Surrogate-model predictions for possibly hypothetical materials.

With ML-DFT (r2SCAN), we obtain for monoclinic S5Sc5Te (C2/m, #12) a shear modulus of elasticity of 51 GPa.
Calculations on I4/mmm Pt2Si(100) on Fm-3m CaS(100) with ML-r²SCAN+rVV10 with HSE06 band edges (remark: this method failed a lab check) yield a barrier height Φ_Bn of 1.25 eV.
Calculations on orthorhombic C2H6ClN5 (P212121, #19) with ML-r²SCAN+rVV10 yield a ΔE_f of -0.20 eV atom⁻¹.
Calculations on the (110) double perovskite MoO6Sr2V surface with ML-DFT (r2SCAN) yield a surface energy σ of 1.42 J m-2.
With ML-r²SCAN+rVV10, we obtain for monoclinic Cl6GaRh (C2, #5) an estimated band-gap energy of 2.22 eV.
Calculations on YRh2Ir (R-3m) with ML-DFT (r2SCAN) yield a bulk elastic modulus of 204 GPa.
With ML-DFT (r2SCAN), we obtain for Th3AsTe3 (P21/m) an estimated band-gap energy of 0.00 eV.
Calculations on tetragonal AuHfIrPdTi12 (P4/nmm, #129) with ML-DFT (LDA) yield a ΔE_f of -0.32 eV atom⁻¹.
With ML-DFT (r2SCAN), we obtain for the (10-11) surface of KBaN (P-62m) a surface energy σ of 0.26 J m-2.
With ML-DFT (r2SCAN), we obtain for largely disordered RuSr in contact with a-HfO2 (remark: a learned potential made the glass; this method failed a lab check) an effective workfunction Φ_eff of 3.38 eV.
With ML-DFT (r2SCAN), we obtain for ScCo2CP (Cmcm) an estimated band-gap energy of 0.00 eV.
Calculations on Fe on Sb's site in Ba2YSbO6 (Fm-3m) with ML-hybrid DFT (HSE06) (remark: further charges may be stable) yield a trap level E_t − E_v (1+/0) of 0.38 eV.
Calculations on amorphous Mo49Al22Ti15Nb14 (at.%) with ML-DFT (r2SCAN) (remark: a learned potential made the glass) yield a density ρ of 7.46 g/cm^3.
With ML-r²SCAN+rVV10, we obtain for amorphous B64In23Al13 oxide (remark: a learned potential made the glass) a density ρ of 3.51 g/cm^3.
Calculations on PrNiAs2 (P4/nmm) with ML-r²SCAN+rVV10 (remark: 4f levels left out) yield an estimated band-gap energy of 0.00 eV.
With ML-hybrid DFT (HSE06), we obtain for a Si-for-Al substitution in cubic aluminium arsenide (F-43m, #216) (remark: further charges may be stable) a trap level E_t − E_v (1+/0) of 2.02 eV.
With ML-hybrid DFT (HSE06), we obtain for orthorhombic CaSn2Te3 (Immm, #71) an estimated band-gap energy of 0.92 eV.
Calculations on amorphous Al2O3–ZrO2–Nb2O5 (35.7 mol% Al2O3, 57.1 mol% ZrO2, 7.1 mol% Nb2O5) with ML-r²SCAN+rVV10 (remark: a learned potential made the glass) yield an elastic modulus of 140 GPa.
Calculations on amorphous Zn0.6Ti0.4O1.4 on Si3Ge with ML-r²SCAN with hybrid band edges (remark: a learned potential made the glass; this method failed a lab check) yield a CBO (Zn0.6Ti0.4O1.4 relative to Si3Ge) of 0.77 eV.
With ML-hybrid DFT (HSE06), we obtain for W on B's site in Dy2B4O9 (P-1) (remark: further charges may be stable; 4f levels left out) a trap level E_t − E_v (0/1-) of 5.34 eV.
With ML-DFT (r2SCAN), we obtain for tetragonal Fe3Ni2Pt (P4/mmm, #123) an estimated band-gap energy of 0.00 eV.
Calculations on the (0001) surface of AlS2 (P-6m2) with ML-DFT (r2SCAN) yield a surface energy σ of 0.03 J m-2.
Calculations on P in the Cu matrix (T = 650 K) with ML-DFT (r2SCAN) yield a ΔG_seg (bulk → GB) of -0.85 eV.
With ML-DFT (r2SCAN), we obtain for triclinic La2Li4MgMnO9 (P-1, #2) a valence-band hole effective mass of 4.4 m_e.
With ML-r²SCAN+rVV10, we obtain for double-layer MgTl2Se4 (remark: this method failed a lab check) an ideal work of separation of 0.275 J m-2.
Calculations on Y3Ir on amorphous SiO2 with ML-DFT (r2SCAN) (remark: a learned potential made the glass) yield a work of adhesion W_ad for rigid separation of 2.79 J m-2.
Calculations on monoclinic AuCaO8Sc2 (C2/m, #12) with ML-DFT (r2SCAN) yield an estimated band-gap energy of 0.43 eV.
With ML-DFT (r2SCAN), we obtain for the (101) tetragonal Co4Ge3Zr surface (P4/mmm, #123) a work function of 4.07 eV.
With ML-r²SCAN with HSE06 band edges, we obtain for interstitial Cu in MgCO3 (Pmmn) (in the growth that favours it most) (remark: further charges may be stable) an E_form (E_F at midgap) of 4.14 eV.
Calculations on amorphous SiO2/HfO2 with an oxide layer of 75% Cs and 25% Sr with ML-DFT (r2SCAN) (remark: a learned potential made the glass; this method failed a lab check; the HfO2 is largely crystalline) yield a V_th shift of -2.056 V.
Calculations on rhombohedral In6MoO12 (R-3, #148) with ML-hybrid DFT (HSE06) yield a high-frequency dielectric constant ε_∞ of 4.84.
With ML-DFT (r2SCAN), we obtain for amorphous Fe65B20Y15 (remark: a learned potential made the glass; the modulus is about 15% above a fully relaxed glass's) an elastic modulus of 116 GPa.